Be2GeSiP4 [I-4, #82], substitutional zinc on the germanium site by ML-HSE06 (remark: further charges may be stable) → acceptor ionization energy (0/1−) 0.1 eV
Ti0.5Ta0.5O1.93N0.21 on top of GaN by ML-r2SCAN with hybrid band edges (remark: a learned potential made the glass; this method failed a lab check) → conduction band offset of the insulator with respect to the semiconductor 0.7 eV
Fm-3m CoO(100)/R-3m NaInSe2(10-14) by ML-r2SCAN+rVV10 (remark: this method failed a lab check) → interface separation energy 0.7 J/m2
YNb3Al10Cu2Ni [Cmcm, #63] by ML-r2SCAN → incompressibility 132 GPa